Sr$_{14}$Ti$_2$Sn$_7$Ir$_7$N$_8$ in Amm2 by ML-r2SCAN, quasi-harmonic to first order → α$_V$/3 at room temperature (r2SCAN) 10.4 ×10⁻⁶ K⁻¹
AuScGeS3 in Cmcm by ML-r2SCAN+rVV10 → average linear thermal expansivity at room temperature 13.8 ×10⁻⁶ K⁻¹
In21Sn7Rh12 in Im-3m by ML-DFT (r2SCAN) → average linear thermal expansivity at room temperature 12.6 ×10⁻⁶ K⁻¹
Ta$_4$GaB in Cmcm by ML-r2SCAN, quasi-harmonic to first order → α$_V$/3 at room temperature (r2SCAN) 6.0 ×10⁻⁶ K⁻¹
LiTb4Ni in Cmc21 by ML-r2SCAN, quasi-harmonic to first order → α$_V$/3 at room temperature (r2SCAN) 13.0 ×10⁻⁶ K⁻¹
Ca$_3$Be$_4$NbO$_9$ in Cmmm by ML-DFT (r2SCAN) → average linear thermal expansivity at room temperature 9.5 ×10⁻⁶ K⁻¹
Ca2Sn7O16 in R-3 by ML-DFT (r2SCAN) → average linear thermal expansivity at room temperature 5.6 ×10⁻⁶ K⁻¹
SrOsSi in P4/nmm by ML-r2SCAN, quasi-harmonic to first order → α$_V$/3 at room temperature (r2SCAN) 10.9 ×10⁻⁶ K⁻¹
CoTe in P6$_3$/mmc by ML-r2SCAN, quasi-harmonic to first order → α$_V$/3 at room temperature (r2SCAN) 17.3 ×10⁻⁶ K⁻¹
SnGe7Te8 in R3m by ML-r2SCAN+rVV10 → average linear thermal expansivity at room temperature 13.5 ×10⁻⁶ K⁻¹
Al$_3$Ga$_{18}$Co$_6$Pd$_5$ in C2/m by ML-r2SCAN, quasi-harmonic to first order → α$_V$/3 at room temperature (r2SCAN) 12.7 ×10⁻⁶ K⁻¹
Y$_5$Cl$_6$ in C2/m by ML-r2SCAN, quasi-harmonic to first order → α$_V$/3 at room temperature (r2SCAN) 16.6 ×10⁻⁶ K⁻¹
CaMgZn$_6$Pt$_6$O$_6$ in P2$_1$ by ML-r2SCAN, quasi-harmonic to first order → α$_V$/3 at room temperature (r2SCAN) 6.9 ×10⁻⁶ K⁻¹
YZrNi8B2 in P6/mmm by ML-r2SCAN, quasi-harmonic to first order → α$_V$/3 at room temperature (r2SCAN) 9.8 ×10⁻⁶ K⁻¹
La$_4$Si$_{23}$ in Pm-3n by ML-r2SCAN, quasi-harmonic to first order → α$_V$/3 at room temperature (r2SCAN) 11.0 ×10⁻⁶ K⁻¹
GeSi$_2$ in R-3m by ML-r2SCAN, quasi-harmonic to first order → α$_V$/3 at room temperature (r2SCAN) 3.9 ×10⁻⁶ K⁻¹